Surrogate-model predictions

Compound & Symmetry & Case & Functional & Result \\
\hline
4H-SiC & - & Se_C-Al_Si complex & ML-HSE06 & pair binding energy for neutral defects (energy released on pairing) 3.33 eV \\
hexagonal GaN & - & Hf_Ga-Ba_Ga complex & ML-estimated HSE06 & pair binding energy for neutral defects (energy released on pairing) 2.8 eV \\
polar orthorhombic HfO₂ & Pca2₁ & Hᵢ-Cuᵢ complex & ML-HSE06 & pair binding energy for Cuᵢ•• + Hᵢ• ⇌ (Cuᵢ-Hᵢ)••• (energy released on pairing) -0.25 eV \\
diamond cubic Si & - & Fᵢ-Se_Si complex & ML-predicted HSE06 & pair binding energy for Se_Si• + Fᵢ′ ⇌ (Se_Si-Fᵢ)× (energy released on pairing) 1.09 eV \\
cubic GaAs & - & In_Ga-C_Ga complex & surrogate HSE06 & pair binding energy for E_F at the CBM (energy released on pairing) 0.2 eV \\
InGaZnO4 & P2/m & Be on In's site next to W on In's site, an ordered alloy & ML-HSE06 & pair binding energy for Be_In′ + W_In••• ⇌ (Be_In-W_In)•• (energy released on pairing) 1.36 eV \\